Machine-learning estimates, not calculations

orthorhombic Ag2SO4(011) covered by face-centered cubic Pt(100) | estimated r²SCAN+rVV10 (remark: this method failed a lab check: work of separation) | work of separation 1.28 J/m²
P63/mmc Cr2AlC(0001) on F-43m AlSb(111)B | estimated r²SCAN+rVV10 (remark: this method failed a lab check: work of separation) | work of separation 3.41 J/m²
orthorhombic Ag2SeO4(011) covered by 3C-Ag(100) | estimated r²SCAN+rVV10 (remark: this method failed a lab check: work of separation) | work of separation 1.22 J/m²
rhombohedral BaTiF6(10-10) covered by L12 VRh3(100) | estimated r²SCAN+rVV10 (remark: this method failed a lab check: work of separation) | work of separation 0.64 J/m²
orthorhombic BaPd(010) covered by face-centered cubic Rh(110) | estimated r²SCAN+rVV10 | work of separation 2.2 J/m²
trigonal GeO2(10-10) covered by orthorhombic MgGeN2(010) | estimated r²SCAN+rVV10 | work of separation 2.92 J/m²
rhombohedral LaAlO3(10-14) covered by orthorhombic CaSnO3(100) | estimated r²SCAN+rVV10 | work of separation 3.76 J/m²
P-6m2 NbN(10-10) on Im-3m Mo(100) | estimated r²SCAN+rVV10 | work of separation 3.6 J/m²
I-42d CuAlTe2(110) on Fm-3m PbS(110) | estimated r²SCAN+rVV10 | work of separation 0.92 J/m²
tetragonal CuAu(001) covered by tetragonal Ta2Se(001) | estimated r²SCAN+rVV10 | work of separation 1.38 J/m²
orthorhombic Bi2S3(100) covered by hexagonal Ti2AlC(0001) | estimated r²SCAN+rVV10 (remark: this method failed a lab check: work of separation) | work of separation 3.12 J/m²
trigonal GaAsO4(01-12) covered by face-centered cubic Al(111) | estimated r²SCAN+rVV10 (remark: this method failed a lab check: work of separation) | work of separation 1.6 J/m²
B2 NdZn(111) covered by hexagonal HfB2(10-11) | estimated r²SCAN+rVV10 | work of separation 2.75 J/m²
Cccm SrGa2Te4(110) on R-3m RbHoO2(0001) | estimated r²SCAN+rVV10 | work of separation 0.55 J/m²
Pn-3m Cu2O(110) on F-43m GaSb(110) | estimated r²SCAN+rVV10 | work of separation 1.04 J/m²
tetragonal FePt(001) covered by α-Ti3SiC2(10-12) | estimated r²SCAN+rVV10 | work of separation 4.06 J/m²
rutile-type IrO2(101) covered by cubic Ir(100) | estimated r²SCAN+rVV10 | work of separation 3.48 J/m²
hexagonal YB2(10-10) covered by orthorhombic ScGe2(021) | estimated r²SCAN+rVV10 | work of separation 3.34 J/m²
hexagonal ZnO(11-20) covered by cubic SrPd2(110) | estimated r²SCAN+rVV10 (remark: this method failed a lab check: work of separation) | work of separation 1.72 J/m²
Ca(111)/HfSi(210) (FeB type) interface | estimated r²SCAN+rVV10 (remark: this method has passed no lab check, and failed one on pairs that react) | work of separation 1.86 J/m²
tetragonal CsN3(100) covered by CaF2-type NiSi2(111) | estimated r²SCAN+rVV10 (remark: this method failed a lab check: work of separation) | work of separation 0.55 J/m²
Pm-3m Pd3Sn(100) on R-3m PtTe(0001) | estimated r²SCAN+rVV10 | work of separation 2.02 J/m²
NaCl-type NaI(100) covered by cubic LaRh2(111) | estimated r²SCAN+rVV10 (remark: this method failed a lab check: work of separation) | work of separation 0.7 J/m²
cubic CoSi(111) covered by β-DyH2(111) | estimated r²SCAN+rVV10 | work of separation 3.1 J/m²